PuCsTe2 (R-3m) by ML-r²SCAN → optical dielectric constant calculated with r2SCAN 6.36
Nb2NiO6 (C2/m) by ML-HSE → electronic dielectric constant 4.77
Ta32CdBa7O88 (P312) by ML-r²SCAN → optical dielectric constant calculated with r2SCAN 4.13
Ca3Si8P14 (P21/c) by ML-r²SCAN → optical dielectric constant calculated with r2SCAN 9.6
Au3BiO6 (C2/m) by ML-HSE → electronic dielectric constant 6.71
Al4Gd2Be6O15 (P2/c) by ML-r²SCAN → optical dielectric constant calculated with r2SCAN 3.37
BaZnF4 (Pbcn) by ML-r²SCAN and r²SCAN+rVV10 → electronic dielectric constant 2.34
Fe3Na5O6 (I-42d) by ML-HSE → electronic dielectric constant 3.31
Gd4La3Ca3N3O21 (P4mm) by ML-HSE → electronic dielectric constant 3.44
InMgCaNaGe4O12 (C2) by ML-HSE06, on the structure from r²SCAN+U → electronic dielectric constant 3.07
MnBi6Te10 (R-3m) by ML-r²SCAN+rVV10 and PBEsol+U → electronic dielectric constant 25.8
ZrAg2SrS4 (I222) by ML-r²SCAN and r²SCAN+rVV10 → electronic dielectric constant 6.79
Sc4MnO8 (C2/m) by ML-HSE → electronic dielectric constant 4.44
Ti2Ca3O7 (Imm2) by ML-r²SCAN → electronic dielectric constant 4.81
Mg2SrSi2O7 (C2/c) by ML-HSE → electronic dielectric constant 2.57
Na2HfB2O6 (R-3) by ML-HSE → electronic dielectric constant 2.78